Estimates for ideal, clean interfaces

ML-predicted r2SCAN+rVV10 run on TiB(101) [Pnma] grown on As2S3(010) [P21/c] (remark: this method failed a lab check: work of separation) finished: work of separation = 3.77 J/m²
ML-predicted r2SCAN+rVV10 run on YH2(110) [Fm-3m] grown on ZnSiN2(010) [Pna21] (remark: this method failed a lab check: work of separation) finished: work of separation = 1.75 J/m²
ML-predicted r2SCAN+rVV10 run on CdZnTe2(001) [P-4m2] [zincblende (100)] grown on Li3Sb(100) [Fm-3m] finished: work of separation = 1.49 J/m²
ML-predicted r2SCAN+rVV10 run on InP(110) [F-43m] grown on SrHfO3(010) [Pnma] finished: work of separation = 0.77 J/m²
ML-predicted r2SCAN+rVV10 run on ZrRh3(100) [Pm-3m] grown on RbF(100) [Fm-3m] (remark: this method failed a lab check: work of separation) finished: work of separation = 0.97 J/m²
ML-predicted r2SCAN+rVV10 run on Ba(110) on MgF2(101) (rutile structure) (remark: this method failed a lab check: a work of adhesion's change between two substrates) finished: work of separation = 0.56 J/m²
ML-predicted r2SCAN+rVV10 run on CoPt(100) [P4/mmm] grown on Cr3C2(001) [Pnma] finished: work of separation = 5.03 J/m²
ML-predicted r2SCAN+rVV10 run on Fe(110) [Im-3m] grown on LaPd3(111) [Pm-3m] finished: work of separation = 2.9 J/m²
ML-predicted r2SCAN+rVV10 run on BaPd(111) [Cmcm] grown on Ni2B(101) [I4/mcm] finished: work of separation = 2.34 J/m²
ML-predicted r2SCAN+rVV10 run on ZrSi(010) [Cmcm] grown on Ba4Sb2O(001) [I4/mmm] (remark: this method failed a lab check: work of separation) finished: work of separation = 0.98 J/m²
ML-predicted r2SCAN+rVV10 run on ZrSi2(021) [Cmcm] grown on YB2(10-10) [P6/mmm] finished: work of separation = 3.85 J/m²
ML-predicted r2SCAN+rVV10 run on P6/mmm NbB2(10-11) on P63/mmc PtSn(10-10) finished: work of separation = 1.69 J/m²
ML-predicted r2SCAN+rVV10 run on TaB2(0001) [P6/mmm] grown on TiN(100) [Fm-3m] finished: work of separation = 2.89 J/m²
ML-predicted r2SCAN+rVV10 run on Mo3Ga(110) [Pm-3n] grown on TaRuSb(110) [F-43m] (remark: this method failed a lab check: work of separation) finished: work of separation = 3.8 J/m²
ML-predicted r2SCAN+rVV10 run on ZrMo2(110) [Fd-3m] grown on VTc(110) [Pm-3m] finished: work of separation = 5.09 J/m²
ML-predicted r2SCAN+rVV10 run on Na(110) [Im-3m] grown on Nb3Si(100) [P42/n] finished: work of separation = 1.19 J/m²